# Neural-network predictions for real and hypothetical materials

At the ML-DFT (r2SCAN) level, TiCo$_{20}$Al$_2$Si$_7$ [No. 225] shows a net spin moment of 0.681 μB/atom.

At the ML-r2SCAN+rVV10 level, the AgCrHfS$_4$(310) surface [No. 74] shows a predicted surface bandgap E$_g$ of 0.67 eV.

At the ML-r2SCAN+rVV10 level, HgBeSe$_2$ [No. 82] (at 300 kelvin) shows a phonon frequency below which 50% of the heat is carried of 22.7 cm^-1.

At the ML-r2SCAN+U level, Sr$_4$Sc$_3$CuW$_2$O$_{14}$ [No. 5] shows a phonon free energy F$_{ph}$(298 K) of 24 meV/atom.